Predictions of a model fitted to DFT:

ML BiOBr contacted by Ru(101̄1); ML-r²SCAN+rVV10 with HSE06 band edges (remark: this method failed a lab check); electron Schottky barrier: -0.49 eV
ML ZrS₂ contacted by VN(100); ML-r²SCAN+rVV10 with HSE06 band edges (remark: this method failed a lab check); electron Schottky barrier: 0.31 eV
ML BiOI contacted by Ni(100); ML-r²SCAN+rVV10 with HSE06 band edges (remark: this method failed a lab check); electron Schottky barrier: -0.52 eV
ML PbI₂ contacted by Nb₂CS₂; ML-r²SCAN+rVV10 with HSE06 band edges (remark: this method failed a lab check); electron Schottky barrier: 1.57 eV
ML GaTe contacted by Pd(110); ML-r²SCAN+rVV10 with HSE06 band edges (remark: this method failed a lab check); electron Schottky barrier: 0.98 eV
ML PbI₂ contacted by VN(100); ML-r²SCAN+rVV10 with HSE06 band edges (remark: this method failed a lab check); electron Schottky barrier: -0.32 eV
monolayer h-BN on NbN(100); ML-r²SCAN+rVV10 with HSE06 band edges (remark: this method failed a lab check); electron Schottky barrier: 1.30 eV
ML WSSe (Se side down) contacted by Zr(0001); ML-r²SCAN+rVV10 with HSE06 band edges (remark: this method failed a lab check); electron Schottky barrier: 0.73 eV